To the reader: each result here is what a machine-learned model estimates the named functional would give, not a calculation or measurement. Some random noise has been added.

Turning to the Nb_i defect at the interface of ZrW2 (relaxed from COD 1540828) on Si(111) (remark: an idealized interface), the estimated r²SCAN interface segregation energy (referenced to the dopant inside the semiconductor, negative if the best interface site attracts it) amounts to -2.8 eV.
For interstitial gold where a-Ta0.8Zr0.2O2.4 meets SiGe3(001) (remark: an idealized interface; a learned potential made the glass), the estimated r²SCAN segregation energy (minimum dopant energy over interface sites minus its energy within the semiconductor) is -0.82 eV.
The estimated r²SCAN data give the segregation energy (final minus initial energy as the dopant leaves the semiconductor interior for the best interface site) for Li on SiGe(100) with phosphorus substituting for Si at the interface (remark: an idealized interface) as -1.61 eV.
The predicted segregation energy (negative when the best interface site is more stable than a site inside the semiconductor) for germanium substituting for Si at the boundary between Si(100) and a film of Sc3Si5 (remark: an idealized interface), using estimated r²SCAN, is 0.2 eV.
As for substitutional phosphorus on the Si site at an interface site in the Al (fcc)/SiGe(110) stack (remark: an idealized interface), the dopant segregation energy (best interface site relative to the semiconductor interior, negative if the interface is preferred) with estimated r²SCAN comes out at about -1.0 eV.
The estimated r²SCAN number for the segregation energy (best interface site versus semiconductor bulk, negative values favour pile-up) of the titanium interstitial at the buried interface of CaGe2-covered Si(111) (remark: an idealized interface) is -0.1 eV.
Here the interface segregation energy (referenced to the dopant inside the semiconductor, negative if the best interface site attracts it) for an extra palladium atom between lattice sites at the NiZn/Si(100) interface (remark: an idealized interface) is given by estimated r²SCAN as -1.2 eV.
For the manganese interstitial at the In/Ge(111) interface (remark: an idealized interface), the estimated r²SCAN interface segregation energy (lowest-energy interface site minus semiconductor bulk site) is -2.3 eV.
Modelling interstitial molybdenum at the plane of contact between Ta2AlC (MAX phase) and Si(111) (remark: an idealized interface) with estimated r²SCAN, one finds that the dopant segregation energy (positive if the dopant prefers the semiconductor interior to every interface site) is -2.19 eV.
Turning to tellurium substituting for Si at the interface between a-Hf0.6Mg0.4O1.6 and Si(100) (remark: an idealized interface; a learned potential made the glass), the estimated r²SCAN interface segregation energy amounts to about -0.7 eV.
This section concerns the Cl_i defect sitting between the a-TaYO4 film and the Si(100) surface (remark: an idealized interface; a learned potential made the glass), whose segregation energy (negative when the best interface site is more stable than a site inside the semiconductor) in estimated r²SCAN is -4.7 eV.
Applied to a single niobium interstitial at the plane of contact between TaV2 and Si(110) (remark: an idealized interface), estimated r²SCAN gives the interfacial segregation energy as -3.1 eV.
Next is an interface between Ta2B and Si(110) containing germanium occupying one Si site (remark: an idealized interface), where estimated r²SCAN puts the segregation energy (dopant energy at the best interface site minus that inside the semiconductor) at 0.1 eV.
The estimated r²SCAN number for the segregation energy (minimum dopant energy over interface sites minus its energy within the semiconductor) of a substitutional beryllium atom at the Ti2N (relaxed from COD 1100031)/Ge(111) interface (remark: an idealized interface) is about -0.9 eV.
